Estimated by a model fitted to DFT

cubic LiGa(111)/monoclinic MoO2(10-1) was studied in surrogate r²SCAN+rVV10, where its work of interfacial separation equals 1.45 J/m².
Within surrogate r²SCAN+rVV10, cubic TiTc(110)/tetragonal AgInTe2(110) (remark: this method failed a lab check: work of separation) is found to have a work of interfacial separation of 1.96 J/m².
Within surrogate r²SCAN+rVV10, cubic ZrRu(110)/hexagonal CaAgP(10-10) (remark: this method failed a lab check: work of separation) is found to have a work of interfacial separation of 2.76 J/m².
Within surrogate r²SCAN+rVV10, Pb(111) on TiSi2(010) (C54 structure) (remark: this method has passed no lab check, and failed one on pairs that react) is found to have a work of separation (WoS) of 1.26 J/m².